This document contains no calculations or measurements, only machine-learned estimates of what each named method would give. Some random noise has been added.

Entry for rhombohedral LaAlO3 with the W_i defect sitting right next to the O vacancy (remark: all defects neutral): ML-HSE06 defect-pair binding energy = 3.1 eV.
Note on SnO2 containing F on the O sublattice and the Ru interstitial as nearest neighbours: pair binding strength (energy by which the neutral pair lies below its separate neutral constituents) with ML-HSE06 is -0.3 eV.
The ML-HSE06 data give the pair stabilization energy (energy saved by combining two neutral defects into a neutral complex) for a pair of adjacent defects in CeO2 (Fm-3m) comprising Sb substituting for O and one Cr atom in an interstitial position as about 1.8 eV.
In the case of the C-on-O substitution directly beside Si at a site normally held by Zn in ZnO, the pair dissociation energy (energy needed to split the neutral pair into isolated neutral defects) from ML-HSE06 is 2.5 eV.
Checked the ML-HSE06 neutral-state binding energy for the first-neighbour pair formed by Y on the Ga sublattice and Sc occupying one Ga site in GaP and got about 0.7 eV.
Density functional theory with ML-HSE06 puts the association energy (energy released on pairing, with all species neutral) for the first-neighbour pair formed by Bi substituting for Ce and the Ti interstitial in CeO2 at 1.4 eV.
Method: ML-HSE06; property: pair binding energy (neutral charge states, negative if unbound); structure: Li at an interstitial site and an interstitial N atom on neighbouring sites in fluorite CaF2; value: 5.30 eV.
The ML-HSE06 number for the pair binding energy (neutral charge states, negative if unbound) of CaF2 containing substitutional Li on the Ca site and one O atom in an interstitial position as nearest neighbours is 1.48 eV.
